Surrogate-model predictions

[surrogate HSE06] wurtzite AlN (P63mc), Ge replacing an Al atom next to an extra, interstitial Mn atom: stabilization energy of the pair in Ge_Al(+1) + Mn_i(0) → Ge_Al–Mn_i(+1) = 0.22 eV
[surrogate HSE06] monoclinic ZrO2 (P21/c), vacancy of Zr next to interstitial F (remark: shallow levels aren't counted): location of ε(-1/-3) above the valence band edge = 2.12 eV
[ML-predicted r2SCAN] Si (Fd-3m), interstitial Sb in the -1 charge state, diamond-cubic: migration barrier = 0.84 eV
[surrogate r2SCAN] ZnSe (F-43m), C_Se + V_Se complex, q = -2, zinc-blende: activation energy for migration = 2.28 eV
[ML-HSE06] HfZrO4 (Pc), C on O's site next to Sr on Hf's site, an ordered alloy: binding energy (attraction positive) for C_O(0) + Sr_Hf(-2) → C_O–Sr_Hf(-2) = 0.5 eV
[surrogate HSE06] monoclinic HfO2, Cd on the Hf sublattice immediately neighbouring Al substituting for Hf: pair binding energy at total charge +1 = 1.32 eV
[ML-predicted HSE06] alpha-Al2O3 (R-3c), single B atom replacing Al and the Ti-on-Al substitution on neighbouring sites: binding energy associated with B_Al(-2) + Ti_Al(-1) → B_Al–Ti_Al(-3) = 0.2 eV
[estimated HSE06] 4H-SiC (P63mc), H_i-Li_i complex (remark: shallow levels aren't counted): +2/0 thermodynamic level below the CBM = 1.92 eV
[estimated r2SCAN] rhombohedral LaAlO3, Ge in interstitial configuration, q = +4: migration barrier = 2 eV
[ML-predicted HSE06] zinc-blende InP, As on In's site next to interstitial F (remark: shallow levels aren't counted): ε(0/-1) above the valence band maximum = 1.09 eV
[ML-predicted r2SCAN] GaP, Ta_Ga–V_Ga complex, q = -1, zinc-blende: migration barrier = 2.17 eV
[ML-estimated HSE06] HfSiO4 (I41/amd), 1NN complex of Ta occupying one Hf site with the H_i defect (remark: shallow levels aren't counted): transition level above valence band (+2/0) = 3.94 eV
[ML-estimated HSE06] Ge, 0 state of Hf_Ge + V_Ge complex, diamond-cubic: migration barrier = 1.8 eV
[ML-HSE06] SiGe, ordered as zinc blende (the real alloy is random), Pd on Ge's site next to interstitial O: complex binding energy for total charge -1 = 0.52 eV
[ML-estimated HSE06] zinc-blende AlAs, Ga_Al-In_Al pair: complex binding energy for total charge 0 = 0.02 eV
[ML-estimated HSE06] zinc-blende GaSb, first-neighbour pair formed by the S_Sb substitutional defect and the B_Ga substitutional defect (remark: shallow levels aren't counted): +1/-1 charge-state transition energy above the VBM = 0.61 eV
[estimated HSE06] zinc-blende CdTe (F-43m), substitutional scandium on the cadmium sublattice next to interstitial iron: binding energy with pair and constituents neutral = 0.1 eV
[ML-predicted HSE06] bixbyite In2O3 (Ia-3), 1NN complex of the As_O substitutional defect with Zn substituting for In (remark: shallow levels aren't counted): 0/-1 transition level relative to the CBM (downward) = 0.12 eV
[estimated HSE06] α-quartz SiO2, nearest-neighbor pair of a S_O substitution and P at a Si site: association energy for P_Si(+1) + S_O(0) → P_Si–S_O(+1) = 0.24 eV
[estimated HSE06] diamond (C), Lu occupying one C site as a nearest neighbour of the Mg_C substitutional defect (remark: shallow levels aren't counted): E(+1/0) − E_VBM = 2.05 eV
[ML-estimated HSE06] hexagonal La2O3, In substituting for La next to an extra, interstitial F atom (remark: shallow levels aren't counted): +1/0 transition level relative to the CBM (downward) = 4.74 eV
[ML-predicted HSE] h-BN, vanadium at an interstitial site adjacent to Zn on the B site: binding energy (positive if they attract) (Zn_B(-1) + vanadium_i(0) → Zn_B–vanadium_i(-1)) = 1.09 eV
[ML-estimated HSE06] zinc-blende GaAs, Li replacing a Ga atom beside In at a Ga site (remark: shallow levels aren't counted): thermodynamic -1/-2 level above the valence band = 0.33 eV
[ML-r2SCAN] Rh (Fm-3m), vacancy-mediated Hf diffusion, fcc, on Rh's site, paired with a vacancy of Rh: migration barrier = 1.94 eV